Estimated by a model fitted to DFT

formula; method; remark; work of separation [J/m²]
R-3m PdCoO2(01-12) on I4/mmm Pt2Si(100); ML-predicted r2SCAN+rVV10; -; 1.96
Co₂AlSi₂(112̄0)/ruthenium monosilicide (110); ML-predicted r2SCAN+rVV10; this method failed a lab check: work of separation; 3.99